Neither calculated nor measured, every value below is a machine-learned model's estimate of what the named method would find. Some random noise has been added.

Within the ML-estimated r2SCAN+rVV10 approximation, the interfacial work of separation (both surfaces relaxed, impurity retained by the one that binds it more strongly) for the Ti(0001)/Ga-ended Ti2GaC(0001) (211 MAX structure) interface with an amount of Mg equivalent to 0.29 ML (remark: this method has passed no lab check, and failed one on pairs that react) takes the value 2.74 J/m2.
Estimated binding energy (energy released when two neutral defects form a neutral pair) for a complex of Cl at an interstitial site and a single Nb interstitial at nearest-neighbour separation in diamond (ML-estimated HSE06): about 5.7 eV.
The association energy (energy released on pairing, with all species neutral) that ML-estimated HSE06 assigns to Y at a site normally held by La paired with an empty O lattice site at nearest-neighbour distance in rhombohedral LaAlO3 is 0.7 eV.
Estimated minimum segregation energy (interface minus semiconductor interior, at the most favourable site) for Se on a host lattice site at the interface of SiGe(110) with an overlayer of Ga (α-gallium) (remark: an idealized interface) (ML-estimated r2SCAN): -2.1 eV.
Entry for the 1NN complex of Na substituting for Si with a substitutional Br atom in Si (Fd-3m): ML-estimated HSE06 neutral binding energy (referenced to the two isolated neutral defects, positive if pairing is favoured) = about 3.3 eV.
Density functional theory with ML-estimated r2SCAN puts the relaxed work of adhesion for the Tl(0001)/Pd2Si(0001) (Fe2P structure) boundary decorated with C at a coverage of 0.54 ML (remark: not checked against measurements) at about 1.1 J/m2.
The ML-estimated r2SCAN data give the segregation energy for an extra Ag atom between lattice sites located at the Si(001)/Ti2Pd3 boundary (remark: an idealized interface) as about -2.0 eV.
Method: ML-estimated HSE06; property: binding energy (energy released when two neutral defects form a neutral pair); structure: the nearest-neighbour configuration of a single B atom replacing Si and the Zr_i defect in SiGe, ordered as zinc blende (the real alloy is random); value: about 1.71 eV.
ML-estimated r2SCAN+rVV10 relaxed separation work (lower of the values for leaving the impurity on the film or on the substrate) for the interface between Sr(001) and rock salt-type ZrC(001) containing Cl at a dose of 1.3e15 cm^-2 (remark: this method has passed no lab check, and failed one on pairs that react): 0.69 J/m².
ML-estimated r2SCAN | one Ni atom in an interstitial position at the interface between Mo and Ge(001) (remark: an idealized interface) | segregation energy | about -2.0 eV
Property: pair binding strength (energy by which the neutral pair lies below its separate neutral constituents); system: the first-neighbour pair formed by In at a site normally held by Ge and substitutional As on the Si site in SiGe, ordered as zinc blende (the real alloy is random); ML-estimated HSE06 value: 1.55 eV.
What does ML-estimated HSE06 give for the binding energy of one Be atom in place of a host Al atom with an interstitial Li atom as its nearest neighbour in AlAs (remark: all defects neutral)? 1.90 eV.
For the binding energy (neutral pair relative to its separate neutral parts, positive if bound) for a single Sr atom replacing Ge next to an extra Pt atom between lattice sites in SiGe, ordered as zinc blende (the real alloy is random), the ML-estimated HSE06 value is 3.0 eV.
The ML-estimated r2SCAN prediction for the interfacial dopant segregation energy of interstitial Na located at the Si(001)/amorphous Nb2O5 boundary (remark: an idealized interface; a learned potential made the glass) is -3.6 eV.
With exchange and correlation described by ML-estimated r2SCAN, the work of separation after relaxation for Ru-ended caesium chloride-type RuSi(111) covered first with an amount of Mg equivalent to 0.80 ML and then with Ag(001) (remark: not checked against measurements) is 2.04 J/m2.
According to ML-estimated r2SCAN, the dopant segregation energy (positive if the dopant prefers the semiconductor interior to every interface site) for an interstitial Mo atom at the Si(001) face beneath a layer of ScCu (remark: an idealized interface) equals -3.0 eV.
If you need the interface segregation energy for the Ta_i defect at the Si(110) face beneath a layer of PdSn4 (remark: an idealized interface), ML-estimated r2SCAN gives -1.7 eV.
